Compound, Symmetry, Theory, Remark, Result
AsO₁₀V₃, "P4̄m2, no. 115", ML-r2SCAN+rVV10, -, mean sound speed 3.58 km/s
Fe₂₄Hf₁₅Nb₅Rh₁₆, "P3m1, no. 156", ML-r²SCAN, -, states at the Fermi level 0.506 per eV per atom
P-6m2 MoP(10-11) on I4/mmm TiAl3(001), -, ML-r2SCAN+rVV10, -, contact potential 0.05 eV
BeLi₅NaTe₄, "C2/c, no. 15", ML-r2SCAN shifted to the HSE06 gap, -, onset of direct absorption at 10 per μm 4.13 eV
KBi(SO4)Cl2, P212121, ML-r²SCAN, -, vibrational free energy (1000 K) -309 meV/atom
Cl₂Mg₂Te, "R3̄m, no. 166", ML-HSE06+D3, -, estimated least direct gap 3.26 eV
"amorphous ZnO–MgO–GeO₂–SnO₂ (42 mol% ZnO, 39 mol% MgO, 16 mol% GeO₂, 3 mol% SnO₂)", -, ML-r2SCAN+rVV10, a learned potential made the glass, mean bond length 1.972 Å
OSeZn₂, "P4₁2₁2, no. 92", ML-r2SCAN and r2SCAN+rVV10, -, highest polar longitudinal frequency 569 cm-1